Machine-learning estimates, not calculations

compound, theory, remark, interfacial cleavage energy [J m⁻²]
W₂C(111) (ζ-Fe2N type)–Hf(0001) interface, surrogate r²SCAN+rVV10, "this method has passed no lab check, and failed one on pairs that react", 4.46